Estimated by a model fitted to DFT

Crystal  Space group  System  Functional  Remark  Result
monoclinic HfO₂  P2₁/c  complex of Mg substituting for Hf and Ni in an interstitial position  estimated HSE06  shallow levels aren't counted  transition level above valence band (0/-1) 2.85 eV
2H-AlN  -  complex of Na substituting for Al and S substituting for N  ML-HSE06  -  binding energy (positive if they attract) (Na_Al(-2) + S_N(+1) → Na_Al–S_N(-1)) 1.45 eV
4H-SiC  P63mc  Br on Si's site next to Cl on C's site  ML-predicted HSE06  shallow levels aren't counted  transition level above valence band (0/-1) 2.93 eV
wurtzite GaN  P6₃mc  complex of Si substituting for Ga and C in an interstitial position  ML-HSE06  -  binding energy (positive if they attract) (Si_Ga(+1) + C_i(0) → Si_Ga–C_i(+1)) 0.4 eV
alpha-Al2O3  R-3c  Hf on Al's site next to interstitial N  surrogate HSE06  -  binding energy (positive if they attract) (Hf_Al(+1) + N_i(0) → Hf_Al–N_i(+1)) 0.54 eV
α-quartz SiO₂  P3₂21  complex of Ba substituting for Si and Zn substituting for Si  ML-estimated HSE06  shallow levels aren't counted  transition level below conduction band (-1/-2) 4.4 eV
BN  F4̄3m  complex of Ni substituting for B and a B monovacancy  surrogate HSE06  -  binding energy (positive if they attract) (Fermi level at the valence band's top) 1.71 eV
β-Si₃N₄  -  complex of Ca substituting for Si and a N monovacancy  ML-predicted HSE06  -  binding energy (positive if they attract) (Ca_Si(-2) + v_N(0) → Ca_Si–v_N(-2)) 2.31 eV
wurtzite ZnO  P6₃mc  diffusion of interstitial S, charge state +4  estimated HSE06  -  migration barrier 1.7 eV
cubic GaAs  -  complex of Be substituting for Ga and Zr substituting for Ga  ML-HSE06  -  binding energy (positive if they attract) (Be_Ga(-1) + Zr_Ga(+1) → Be_Ga–Zr_Ga(0)) 0.31 eV
diamond cubic Si  -  complex of a substitutional P dopant and Fe in an interstitial position  ML-HSE06  -  binding energy (positive if they attract) (P_Si(+1) + Fe_i(0) → P_Si–Fe_i(+1)) -0.01 eV
HfSiO₄  I4₁/amd  complex of Sc substituting for Si and Sr substituting for Si  ML-HSE06  -  binding energy (positive if they attract) (Fermi level at the conduction band's bottom) -0.58 eV
Si2N2O  Cmc21  As on N's site next to C on O's site  surrogate HSE06  -  binding energy (positive if they attract) (As_N(0) + C_O(-2) → As_N–C_O(-2)) 0.61 eV